# A fitted model's guesses

* Y5Sb4S [C2/m]: ML-r²SCAN bulk resistivity at room temperature 28 μΩ·cm
* V5B6 [Cmmm], (100) surface: ML-RPBE DFT-RPBE adsorption energy E$_{ads}$ of S -3.0 eV
* Li$_2$Sr$_3$Hf(PO$_4$)$_4$ [P-3]: ML-r²SCAN bulk elastic modulus 68 GPa
* KLuF4 [I41/amd]: ML-r²SCAN low-frequency dielectric constant 7
* single-layer HfSe$_2$/Cd(0001) interface: ML-r2SCAN+rVV10 with HSE06 band edges (remark: this method failed a lab check) Schottky barrier Φ$_n$ 0.2 eV
* glassy Al$_{0.51}$Y$_{0.49}$O$_{1.5}$: ML-r2SCAN+rVV10 (remark: a learned potential made the glass) formation energy per atom -3.6 eV atom⁻¹
* In$_{0.9375}$Ga$_{0.0625}$As$_{0.9375}$Sb$_{0.0625}$/In$_{0.125}$Al$_{0.875}$As$_{0.1875}$Sb$_{0.8125}$ heterojunction (substrate: GaSb(110)): ML-HSE06 + SOC (remark: this method failed a lab check) valence band offset (In$_{0.9375}$Ga$_{0.0625}$As$_{0.9375}$Sb$_{0.0625}$ relative to In$_{0.125}$Al$_{0.875}$As$_{0.1875}$Sb$_{0.8125}$) -0.1 eV
* C$_5$H$_9$N$_2$O$_8$Y [C222$_1$]: ML-r2SCAN and r2SCAN+rVV10 low-frequency dielectric constant 5.3
* Rh$_2$SeSCl$_2$ [Cm]: ML-r2SCAN+rVV10 hole effective mass 1.8 m0
* glassy Sb$_{12}$Se$_5$Te$_{83}$: ML-r2SCAN+rVV10 (remark: a learned potential made the glass) Young's modulus (Y) 20 GPa
* RaTi$_2$Sb$_2$(111) [I4/mmm]: ML-r²SCAN work function φ 3.3 eV
* I4/mcm RbN3(112) on P-43m Cu3TaTe4(110): ML-r2SCAN+rVV10 with HSE06 band edges valence band offset (RbN$_3$ relative to Cu$_3$TaTe$_4$) -1.9 eV
* film of cubic Pt(111) on orthorhombic BaCO$_3$(100): ML-r2SCAN+rVV10 (remark: this method failed a lab check) work of separation (WoS) 0.8 J m-2
* PtHfTeSe$_6$ [P2$_1$/m]: ML-r2SCAN+rVV10 effective mass of electrons 0.4 m0
* Ca$_6$Bi$_2$AsP [P2$_1$/c]: ML-r2SCAN+rVV10 formation energy per atom -1.2 eV atom⁻¹
* glassy H$_{39}$Na$_{22}$Si$_{39}$ (ρ = 1.761 g/cm³): ML-r2SCAN+rVV10 (remark: a learned potential made the glass) formation energy per atom -0.1 eV atom⁻¹
* Fm-3m Co2MnSi(110) on F-43m TbNiSb(100): ML-r2SCAN+rVV10 (remark: this method failed a lab check) work of separation (WoS) 2.6 J m-2
* C$_6$H$_{12}$CaO$_{12}$Zn [C2/c]: ML-r2SCAN+rVV10 hole effective mass 10 m0
* monocalcium silicate [P422], Sb incorporated on the Si sublattice (Sb$_\text{Si}$), at the chemical potential limit most favorable to the defect: ML-r2SCAN with HSE06 band edges (remark: further charges may be stable) midgap formation energy 1.8 eV
* film of hexagonal MoC(11-20) on rhombohedral RbHoSe$_2$(10-14): ML-r2SCAN+rVV10 (remark: this method failed a lab check) work of separation (WoS) 1.3 J m-2
* Rb2InCrO4 [I-4]: ML-GW (G0W0@HSE06) predicted band gap E$_g$ 3.5 eV
* AgZn$_4$Ga$_5$ [C2/m]: ML-r²SCAN predicted band gap E$_g$ 0.0 eV
* TaNbC$_2$(100) [Fd-3m]: ML-r²SCAN surface energy 1.6 J m-2
* K$_7$NaAm$_8$Se$_{16}$ [P1], neutral vacancy on the K sublattice (V$_\text{K}$), potassium chemical potential at its upper limit: ML-r2SCAN+rVV10 E$_{form}$ 3.0 eV